Machine-learning estimates, not calculations

ML-predicted r2SCAN+rVV10 gives a film of SRO(100) on SrN₂O₆(110) (remark: this method failed a lab check: work of separation) a work of separation of 1.16 J/m².

ML-predicted r2SCAN+rVV10 predicts that a film of aluminum arsenide (100) on zinc phosphide (001) has a work of separation of 1.42 J/m².

ML-predicted r2SCAN+rVV10 predicts that a film of LiZn(110) on RbHoSe₂(101̄4) (remark: this method failed a lab check: work of separation) has a work of separation of 0.81 J/m².

ML-predicted r2SCAN+rVV10 predicts that a film of hafnium(101̄0) on zinc oxide (101̄0) (remark: this method failed a lab check: work of separation) has a work of separation of 3.8 J/m².

ML-predicted r2SCAN+rVV10 predicts that R-3m ScAlCO(01-12) on Pnma Ca2GeO4(100) has a work of separation of 1.06 J/m².

ML-predicted r2SCAN+rVV10 gives Fm-3m ThN(100) on I41/a CaWO4(101) (remark: this method failed a lab check: work of separation) a work of separation of 1.15 J/m².

ML-predicted r2SCAN+rVV10 gives a film of monoclinic molybdenum ditelluride (001) on Sc₃InN(110) a work of separation of 1.59 J/m².

ML-predicted r2SCAN+rVV10 predicts that P42/mnm TiO2(100) on P4/nmm BaHCl(001) has a work of separation of 0.62 J/m².

ML-predicted r2SCAN+rVV10 gives a film of rhodium(111) on ditellurium pentoxide (001) (remark: this method failed a lab check: work of separation) a work of separation of 1.38 J/m².

ML-predicted r2SCAN+rVV10 predicts that a film of ruthenium aluminide (100) on tin dioxide (110) (remark: this method failed a lab check: work of separation) has a work of separation of 2.35 J/m².

ML-predicted r2SCAN+rVV10 gives a film of BiGaO₃(001) on bismuth oxide (010) a work of separation of 0.55 J/m².

ML-predicted r2SCAN+rVV10 gives a film of ThIr₅(112̄1) on AlGaN₂(010) [wurtzite (10-10)] (remark: this method failed a lab check: work of separation) a work of separation of 3.02 J/m².

ML-predicted r2SCAN+rVV10 predicts that a film of LaGa₂(0001) on SrCuAs(0001) (remark: this method failed a lab check: work of separation) has a work of separation of 1.23 J/m².

ML-predicted r2SCAN+rVV10 predicts that a film of rhodium silicide (100) on trinickel silicide (110) has a work of separation of 4.11 J/m².

ML-predicted r2SCAN+rVV10 gives a film of niobium gallium carbide (0001) on SrCuAs(101̄2) (remark: this method failed a lab check: work of separation) a work of separation of 2.57 J/m².

ML-predicted r2SCAN+rVV10 predicts that a film of NbIr(101) on nickel monoaluminide (110) has a work of separation of 3.92 J/m².

ML-predicted r2SCAN+rVV10 gives a film of iridium(111) on Pd₃S(111) a work of separation of 3.54 J/m².

ML-predicted r2SCAN+rVV10 gives a film of ruthenium(0001) on ScAuSn(100) (remark: this method failed a lab check: work of separation) a work of separation of 3.07 J/m².

ML-predicted r2SCAN+rVV10 gives a film of yttrium diboride (101̄1) on barium hexafluorogermanate (101̄0) (remark: this method failed a lab check: work of separation) a work of separation of 0.89 J/m².

ML-predicted r2SCAN+rVV10 gives Al3Sc(111) on WSi2(110) (molybdenum disilicide structure) (remark: this method has passed no lab check, and failed one on pairs that react) a work of separation of 2.96 J/m².

ML-predicted r2SCAN+rVV10 predicts that a film of indium phosphide (110) on sodium iodide (100) has a work of separation of 0.22 J/m².

ML-predicted r2SCAN+rVV10 predicts that a film of zirconium nitride (100) on Ga₂AsP(100) [zincblende (110)] (remark: this method failed a lab check: work of separation) has a work of separation of 1.23 J/m².

ML-predicted r2SCAN+rVV10 predicts that a film of platinum digermanide (110) on titanium aluminide (001) has a work of separation of 3.74 J/m².

ML-predicted r2SCAN+rVV10 predicts that a film of strontium fluoride (110) on copper gallium diselenide (110) has a work of separation of 0.67 J/m².

ML-predicted r2SCAN+rVV10 predicts that a film of ruthenium monosilicide (110) on NaScO₂(101̄4) has a work of separation of 1.2 J/m².

ML-predicted r2SCAN+rVV10 predicts that a film of iridium(111) on Ta-terminated tantalum nitride (0001) (tungsten carbide type) (remark: this method has passed no lab check, and failed one on pairs that react) has a work of separation of 6.52 J/m².

ML-predicted r2SCAN+rVV10 gives P4/mmm Sr2Nb5O9(001) on P-4m2 InGaP2(100) [zincblende (110)] (remark: this method failed a lab check: work of separation) a work of separation of 0.94 J/m².

ML-predicted r2SCAN+rVV10 gives a film of AuSn(101̄1) on boron arsenate (100) (remark: this method failed a lab check: work of separation) a work of separation of 0.54 J/m².

ML-predicted r2SCAN+rVV10 gives a film of lead(111) on calcium chloride (010) (remark: this method failed a lab check: work of separation) a work of separation of 0.21 J/m².

ML-predicted r2SCAN+rVV10 gives a film of TmTl(100) on magnesium indium sulfide (100) (remark: this method failed a lab check: work of separation) a work of separation of 3.23 J/m².

ML-predicted r2SCAN+rVV10 predicts that a film of titanium(101̄0) on gallium(001) has a work of separation of 3.22 J/m².

ML-predicted r2SCAN+rVV10 gives a film of tin(100) on Ti₅Te₄(110) a work of separation of 0.66 J/m².